Note: every value here is a machine-learned estimate of the named method's result; none was calculated or measured. Some random noise has been added.

Our ML-estimated hybrid DFT (HSE06) estimate of the binding energy (positive if they attract) (between neutral defects) for Ba on In's site next to interstitial Co in zinc-blende InP (F-43m) is 1.9 eV.
For a system consisting of the Ga(Ge)-W(Si) associate in zinc-blende Si0.5Ge0.5 (an ordered alloy), the ML-estimated hybrid DFT (HSE06) E_bind for neutral defects (> 0 is attractive) is -0.1 eV.
Result for Ir(001) in contact with fluorite-type CaF<sub>2</sub>(111) across an interface containing 6.9 atoms/nm² of N (remark: this method failed a lab check: a work of adhesion's change between two substrates), ML-estimated r2SCAN+rVV10 level, relaxed interfacial work of separation: about 0.4 J/m^2.
We consider Na(110) on rock salt-type BaO(001) with H at 1.60 monolayer coverage trapped beneath the film (remark: not checked against measurements), for which the ML-estimated DFT (r2SCAN) relaxed interfacial work of separation is 0.92 J/m^2.
The ML-estimated hybrid DFT (HSE06) data give the binding energy Eb (isolated defects minus complex) for neutral defects for a missing In atom neighboring interstitial Au in Ga1 In1 O4 Zn1 (P2/m, atomically ordered alloy) as 5.61 eV.
In this work, the segregation energy (final minus initial energy as the dopant leaves the semiconductor interior for the best interface site) for TaGe<sub>2</sub> on Si(110) with a substitutional Se atom at the interface (remark: an idealized interface) at the ML-estimated DFT (r2SCAN) level is about -2.4 eV.
Density functional theory with ML-estimated hybrid DFT (HSE06) puts the pair binding energy (neutral defects, energy released on pairing) for Br on Ge's site next to interstitial Mn in zinc-blende SiGe (F-43m, an ordered alloy) at 2.04 eV.
For the neutral-state binding energy for an adsorbed Mo atom and an adsorbed Zn atom on neighbouring sites in 1L MoTe<sub>2</sub>, the ML-estimated hybrid DFT (HSE06) value is about 1.3 eV.
Checked the ML-estimated hybrid DFT (HSE06) association energy (positive = bound) for neutral defects for a pair made of a Cl substitutional and the Pt interstitial (Cl<sub>C</sub>–Pt<sub>i</sub>) in cubic diamond (C) and got 3.58 eV.
The ML-estimated DFT (r2SCAN) number for the film-substrate work of separation (including relaxation, with the impurity remaining on the surface where it is more stable) of an overlayer of Fe(110) on MnP-type NiGe(011) with Cl at a coverage of 0.42 ML at the buried interface (remark: not checked against measurements) is 0.4 J/m^2.
For the relaxed work of separation (cost per unit area of detaching the film, with the impurity on the more favourable face) for the Bi(0001)/Ta-ended 211 MAX-type Ta<sub>2</sub>AlC(0001) interface with N at a dose of 4.1e14 cm^-2 (remark: this method has passed no lab check, and failed one on pairs that react), the ML-estimated r2SCAN+rVV10 value is 1.28 J/m^2.
System: the vacancy–Ti complex (V_Ce–Ti_i) in ceria (CeO2); functional: ML-estimated hybrid DFT (HSE06); binding energy of the complex (energy released on pairing) for neutral defects: 7.5 eV.
Based on ML-estimated DFT (r2SCAN), the best-site segregation energy (interface minus semiconductor interior) for Hf at an interstitial site at the interface that Si(110) forms with VSi<sub>2</sub> (remark: an idealized interface) is estimated at -3.0 eV.
Method: ML-estimated DFT (r2SCAN); property: interface segregation energy; structure: the Te-on-Si substitution located at the Si(001)/a-SnO<sub>2</sub> boundary (remark: an idealized interface; a learned potential made the glass); value: about -1.72 eV.
